To the reader: each result here is what a machine-learned model estimates the named functional would give, not a calculation or measurement. Some random noise has been added.

The entry for an interstitial W atom paired with an interstitial Zn atom in Ge records the surrogate HSE06 hybrid DFT binding energy E_b (energy cost of separating the pair) for neutral defects as 1.28 eV.
Our surrogate HSE06 hybrid DFT estimate of the incremental binding energy (separate cluster and interstitial minus the combined complex, all neutral) for interstitial boron added to the vacancy-dopant cluster Mg2V in Ge is about 2.88 eV.
At the surrogate HSE06 hybrid DFT level, the interstitial trapping energy (energy before capture minus energy after, neutral charge states throughout) for germanium containing interstitial vanadium attached to a vacant site bordered by two S in substitutional positions is 2.58 eV.
Within the surrogate HSE06 hybrid DFT approximation, the binding energy (neutral pair from neutral constituents, positive if bound) for Sc on Ge's site next to interstitial Fe in zinc-blende SiGe (F-43m, an ordered alloy) takes the value 2.04 eV.
Q: What is the surrogate HSE06 hybrid DFT complex binding energy (neutral defects, positive if bound) for boron at a substitutional site neighboring a tantalum interstitial defect in α-germanium? A: 1.5 eV.
For the binding energy Eb (> 0 is attractive) for neutral defects for an interstitial chlorine atom adjacent to nitrogen on a lattice site in germanium (Ge), the surrogate HSE06 hybrid DFT value is 2.2 eV.
At the surrogate HSE06 hybrid DFT level, the total complex binding energy (summed formation energies of the neutral constituents minus that of the neutral cluster) for the vacancy-dopant cluster In2SbV in α-germanium is 3.75 eV.
For a system consisting of F on Si's site next to interstitial B in zinc-blende SiGe (F-43m, an ordered alloy), the surrogate HSE06 hybrid DFT binding energy (positive if they attract) (between neutral defects) is 4.0 eV.
